These calculated values have been blurred a little, so none is exact.

For the top of the highest hop in which the guest moves for the F–vacancy pair moving on the O sublattice in corundum Al2O3 (charge state +1) (remark: At the highest saddle the closed shell isn't the lowest electronic state), the approximate HSE06 value is about 4.2 eV.
In the approximate r²SCAN description of the Ru–vacancy pair moving on the Mo sublattice in bcc Mo, the top of the highest hop in which the guest moves is about 1.27 eV.
For reference, the approximate r²SCAN top of the highest hop in which the guest moves for Se migration by the vacancy mechanism in MoS2 (P63/mmc, bulk 2H, on S's site, paired with a vacancy of S, charge 0) (remark: At the highest saddle the closed shell isn't the lowest electronic state; If the spin changes on the way, to 2 unpaired electrons, the barrier in r2SCAN could be as low as 2.49 eV; If the spin changes on the way, to 2 unpaired electrons, the barrier in HSE06 could be as low as 2.41 eV) is 2.3 eV.
Approximate r²SCAN puts the top of the highest hop in which the guest moves for the Al–vacancy pair moving on the Ir sublattice in fcc Ir at about 0.07 eV.
The approximate HSE06 prediction for the top of the highest hop in which the guest moves of Cl migration by the vacancy mechanism in La2O3 (P-3m1, hexagonal, on O's site, paired with a vacancy of O, charge +1) (remark: If the spin changes on the way, to 2 unpaired electrons, the barrier in r2SCAN could be as low as 2.40 eV; If the spin changes on the way, to 2 unpaired electrons, the barrier in HSE06 could be as low as 2.57 eV) is 2.11 eV.
System: the Cu–vacancy pair moving on the Cd sublattice in zinc-blende CdTe (charge state -3) (remark: The guest and the vacancy have formal charges of one sign, so they may repel, and be kept together only by the definition); functional: approximate HSE06; top of the highest hop in which the guest moves: 1.03 eV.
The approximate HSE06 result for the top of the highest hop in which the guest moves of the Si–vacancy pair moving on the Al sublattice in θ-Al2O3 (charge state -2) is about 3.3 eV.
The top of the highest hop in which the guest moves for the Zr–vacancy pair moving on the Hf sublattice in polar orthorhombic HfO2 (charge state -4) (remark: The r2SCAN search in 96 sites also met a path whose top is at only about 2.3 eV), according to approximate r²SCAN, is about 2.48 eV.
Applied to Ag migration by the vacancy mechanism in TiN (Fm-3m, rock-salt, on Ti's site, paired with a vacancy of Ti), approximate r²SCAN gives the top of the highest hop in which the guest moves as 0.86 eV.
Approximate r²SCAN puts the top of the highest hop in which the guest moves for Mg migration by the vacancy mechanism in TaN (P-6m2, WC-type, on Ta's site, paired with a vacancy of Ta) at about 1.05 eV.
For the Ag–vacancy pair moving on the W sublattice in bcc W, we find the approximate r²SCAN top of the highest hop in which the guest moves to be about 0.95 eV.
